formula & symmetry & theory & efficiency of an ideal solar cell 0.5 μm thick by direct absorption [%] \\
\hline
CaCr$_2$Te$_4$ & Fd$\bar{3}$m, cubic & ML-r2SCAN+U shifted to the HSE06 gap & 17 \\
Cs$_3$TaH$_8$ & C2/c, monoclinic & ML-r2SCAN shifted to the HSE06 gap & 0 \\
K$_3$InZrTe$_4$ & P$\bar{4}$3m, cubic & ML-r2SCAN+rVV10 shifted to the HSE06 gap & 16 \\
Cs2PdS8 & I41/acd & ML-r2SCAN+rVV10 shifted to the HSE06 gap & 6 \\